# ML estimates for materials that may not exist

We ran ML-r²SCAN with HSE06 band edges on arsenic incorporated on the oxygen sublattice in Ba1 O3 Si1 (C2/c) (in the growth that favours it most) (remark: further charges may be stable) and found that its formation energy with Fermi level at valence band top (charge 0) is 2.7 eV.
When BaPdCo (C2/m) is calculated with ML-r²SCAN+rVV10, the lowest plasma frequency is 1.3 eV.
When a film of monoclinic Y2S3(10-1) on cubic GaAs(111)B, fit 2 is calculated with ML-r²SCAN+rVV10 with HSE06 band edges, the conduction offset (film less substrate) is -0.6 eV.
We ran ML-r²SCAN on Al2 Hf4 Na4 O13 (R3) and found that its electron polaron mass is 1.1 m_e.
We ran ML-r²SCAN on La2 Mn1 Pd4 Sb3 (P-4m2) and found that its states at Fermi level with spin-orbit coupling is 0.40 per eV per atom.
We ran ML-r²SCAN on MgVIn5 (P4/mmm) and found that its width of hyperbolic range is 0.00 eV.
We ran ML-r²SCAN+rVV10 shifted to the HSE06 gap on C20H18N4O15P2V4 (P-1) and found that its birefringence at long wavelengths is 0.3.
We ran ML-r²SCAN with HSE06 band edges on samarium incorporated on the calcium sublattice in monoclinic CaGa2O4 (remark: further charges may be stable; 4f levels left out) and found that its transition level below conduction band (+1/0) is 0.0 eV.
When TiMoB4 (P6/mmm) is calculated with ML-r²SCAN, the reflectance (450 nm) is 50 %.
We ran ML-r²SCAN on Ba3 Hf2 P8 Sr1 Zr2 (C2/m) and found that its interband ε2 (1.5 eV) is 15.
We ran ML-r²SCAN+U+rVV10 on Cl6 Cs1 K3 Mn1 (P1) and found that its mean phonon frequency is 125 cm-1.
When a neutral nickel vacancy in Fe2 Ni1 (Cmcm) is calculated with ML-r²SCAN, the change of the net moment by a vacancy is -0.53 μB.